# Machine-learning estimates for materials that may not exist (not calculations)

formula; symmetry; method; remark; result
amorphous Zr80Hf20; -; ML-DFT (r2SCAN); a learned potential made the glass; density 7.89 g/cm³
CoNi3; Pmmn; ML-DFT (r2SCAN); -; mean linear thermal expansion at 300 K 11.6 ppm/K
TiAl(101) deposited on MoN-terminated δ-MoN-type MoN(11−20); -; ML-r²SCAN+rVV10; this method failed a lab check; work of separation 4.06 J/m²
amorphous Ge34As8Se58; -; an ML model of a learned potential; -; density 4.31 g/cm³